Estimates for ideal, clean interfaces

ML-estimated r2SCAN+rVV10 run on hexagonal BaAg5(11-21) with a tetragonal CuAu(001) overlayer finished: work of separation (WoS) = 2.35 J/m^2
ML-estimated r2SCAN+rVV10 run on fcc Pt(110) with a fcc Ac(111) overlayer finished: work of separation (WoS) = 4.74 J/m^2
ML-estimated r2SCAN+rVV10 run on rhombohedral BiFeO3(11-20) with a bcc Nb(110) overlayer (remark: this method failed a lab check: work of separation) finished: work of separation (WoS) = 3.9 J/m^2
ML-estimated r2SCAN+rVV10 run on In2O3(11−20) (corundum structure)–Re(0001) interface (remark: this method failed a lab check: a work of adhesion's change between two substrates) finished: interfacial cleavage energy = 2.46 J/m^2
ML-estimated r2SCAN+rVV10 run on I41/amd Sn(110) on Fm-3m Th(111) finished: work of separation (WoS) = 2.32 J/m^2
ML-estimated r2SCAN+rVV10 run on orthorhombic GeSe(100) with a wurtz-stannite Cu2CdSiS4(110) overlayer finished: work of separation (WoS) = 0.32 J/m^2
ML-estimated r2SCAN+rVV10 run on Pna21 BeSiN2(100) on R-3m RbNdSe2(0001) finished: work of separation (WoS) = 0.38 J/m^2
ML-estimated r2SCAN+rVV10 run on Pm-3m LaSn3(100) on Ibam Ba2ZnAs2(010) (remark: this method failed a lab check: work of separation) finished: work of separation (WoS) = 1.08 J/m^2
ML-estimated r2SCAN+rVV10 run on Cmcm Gd3NbO7(010) on Fm-3m SrO(100) finished: work of separation (WoS) = 0.76 J/m^2
ML-estimated r2SCAN+rVV10 run on tetragonal BaMoO4(001) with a C49 ZrSi2(010) overlayer (remark: this method failed a lab check: work of separation) finished: work of separation (WoS) = 1.55 J/m^2
ML-estimated r2SCAN+rVV10 run on tetragonal MoSi2(110) with a B2 TiTc(110) overlayer finished: work of separation (WoS) = 4.94 J/m^2
ML-estimated r2SCAN+rVV10 run on rhombohedral Y2C(0001) with a pyrite-type PdSb2(110) overlayer finished: work of separation (WoS) = 2.62 J/m^2
ML-estimated r2SCAN+rVV10 run on orthorhombic BiTi8O7(010) with an orthorhombic Ni2Ge(101) overlayer finished: work of separation (WoS) = 2.38 J/m^2
ML-estimated r2SCAN+rVV10 run on tetragonal SrHBr(001) with an orthorhombic VB(111) overlayer (remark: this method failed a lab check: work of separation) finished: work of separation (WoS) = 0.43 J/m^2
ML-estimated r2SCAN+rVV10 run on NiAl(110) on NbSi2(11−21) (C40 structure) (remark: this method has passed no lab check, and failed one on pairs that react) finished: interfacial cleavage energy = 3.09 J/m^2
ML-estimated r2SCAN+rVV10 run on hexagonal Hf(0001) with a D03 Fe3Si(110) overlayer finished: work of separation (WoS) = 4.14 J/m^2
ML-estimated r2SCAN+rVV10 run on Cmcm ZrSi(001) on R-3 MgTiO3(01-12) (remark: this method failed a lab check: work of separation) finished: work of separation (WoS) = 2.02 J/m^2
ML-estimated r2SCAN+rVV10 run on rhombohedral Ba2NF(10-14) with a monoclinic Ni3Sn4(001) overlayer (remark: this method failed a lab check: work of separation) finished: work of separation (WoS) = 1.12 J/m^2
ML-estimated r2SCAN+rVV10 run on wurtz-kesterite Ag2ZnSiS4(010) with a hexagonal SrAs(10-10) overlayer finished: work of separation (WoS) = 1.11 J/m^2
ML-estimated r2SCAN+rVV10 run on orthorhombic antiperovskite Ba3GeO(010) with a hexagonal Tm(10-10) overlayer (remark: this method failed a lab check: work of separation) finished: work of separation (WoS) = 1.45 J/m^2
ML-estimated r2SCAN+rVV10 run on monoclinic Gd3BiO3(20-1) with a trigonal MgBr2(0001) overlayer finished: work of separation (WoS) = 0.73 J/m^2
ML-estimated r2SCAN+rVV10 run on cubic ScNiBi(110) with a TaN(10-10) (P-6m2) overlayer (remark: this method failed a lab check: work of separation) finished: work of separation (WoS) = 1.44 J/m^2
ML-estimated r2SCAN+rVV10 run on Im-3m Li(110) on Im-3m V(111) finished: work of separation (WoS) = 2.05 J/m^2
ML-estimated r2SCAN+rVV10 run on body-centered tetragonal In(001) with an orthorhombic NiSi(011) overlayer finished: work of separation (WoS) = 1.7 J/m^2